We note that TaCl2 has an ML-estimated elastic constant C33 of 29.8 GPa.